Machine-learning estimates for known or invented materials (not simulated directly).

Pa9InNi6Tb2 [P6/mmm] was studied in ML-DFT (r2SCAN), where its ħω_p (r²SCAN) equals 2.22 eV.

Within ML-r2SCAN+rVV10, a-SiAlWON (19.3 at.% Si, 11 at.% Al, 4.1 at.% W, 61.6 at.% O and 3.9 at.% N) (remark: a learned potential made the glass) is found to have a density of 3.10 g/cm³.